Estimates, from a fitted model

For each compound: ML-estimated room-temperature thermal conductivity [W m⁻¹ K⁻¹]; ML-estimated Debye temperature Θ_D [K]; ML-estimated formation enthalpy [eV/atom]
Ba<sub>0.5</sub>CrPb<sub>0.5</sub>O<sub>4</sub> | 1.54 260 -2.04
Co3RhP7 | 15.1 630 -0.55
BaSe<sub>3</sub>Zr (Pnma) | 0.87 230 -1.90
Br<sub>2</sub>Ge<sub>2</sub>O | 1.05 160 -0.89
Ag<sub>5</sub>KTe<sub>3</sub> | 0.210 140 -0.33
InRbTe<sub>2</sub> | 0.94 140 -0.81
ZrIrGa | 8.6 270 -0.86
Ba<sub>3</sub>NbS<sub>3.84</sub>Se<sub>0.16</sub> | 0.98 230 -2.00